Calculated results with some random noise added

zincite (zinc monoxide), H interstitial neighboring Ag at the Zn position; approximate HSE06; complex binding energy (neutral pair from neutral constituents, energy cost of separating the pair) 2.42 eV
Al2O3 (R-3c), Ni migration by the interstitial mechanism, corundum, charge +2, unpaired electrons: 2; approximate HSE06 (remark: By the program's test, r2SCAN's top is a crossing of two electronic states, and not a smooth saddle); migration barrier for 3D diffusion 3.35 eV
CuAu-I ordered In0.5Ga0.5As (P-4m2, #115), H interstitial neighboring Zn at the Ga position, an ordered alloy; approximate HSE06; complex binding energy (neutral pair from neutral constituents, energy cost of separating the pair) 1.09 eV
tungsten(IV) selenide (WSe2) (P6_3/mmc, #194), Al diffusing interstitially, bulk 2H, q=+1; approximate r2SCAN; migration barrier in the (0 0 1) plane 1.54 eV
hafnium(IV) oxide (HfO2) (Pca2_1, #29), O vacancy defect neighboring Sc at the Hf position; approximate HSE06; complex binding energy ((Sc_Hf–Vac_O)⁻³ from Sc_Hf⁻¹ + Vac_O⁻², energy cost of separating the pair) -0.83 eV
monoclinic gallium sesquioxide, Ga vacancy defect neighboring Zn at the Ga position; approximate HSE06 (remark: Zn_Ga–v_Ga(-3) may not be converged; Zn_Ga–v_Ga(-4) may not be converged; Zn_Ga–v_Ga can rearrange into a lower defect); (-3/-4) transition level above the valence band 2.77 eV
diindium trioxide (In2O3) (Ia-3, #206), F diffusing interstitially, bixbyite, q=-1; approximate r2SCAN; migration barrier for 3D diffusion 1.67 eV
diamond-cubic germanium (Fd-3m, #227), B-vacancy complex; approximate HSE06; complex binding energy ((B_Ge–Vac_Ge)⁰ from B_Ge⁻¹ + Vac_Ge⁰ + h⁺, energy cost of separating the pair) 0.15 eV